Machine-learning estimates, not calculations

hexagonal WC (10-10)/cubic ScPt3 (100) stack by ML-predicted r2SCAN+rVV10 -> work of interfacial separation 4.99 J/m^2
6H SiC (0001)B/trigonal SnS2 (0001) stack by ML-predicted r2SCAN+rVV10 -> work of interfacial separation 1.09 J/m^2